Formula, Symmetry, Case, Theory, Remark, Result
Sc2Ge2SeS4, P-3m1, (0001) facet, ML-r2SCAN meta-GGA, -, ionization energy 6.17 eV
interface of ZnxCd1−xS (x = 0.375) with AlP grown on ZnS0.75Te0.25(001), -, -, ML-HSE06 + SOC, this method failed a lab check, barrier height for electrons going from Zn0.375Cd0.625S to AlP 0.26 eV
SrHfB2O6, R-3, -, ML-r2SCAN meta-GGA, -, hole effective mass m_h* 2.37 m0
Ti5Si3(10-10) (P63/mcm)/WSe2(0001) (P63/mmc) interface, -, -, ML-r2SCAN+rVV10, this method failed a lab check, W_sep 1.35 J/m²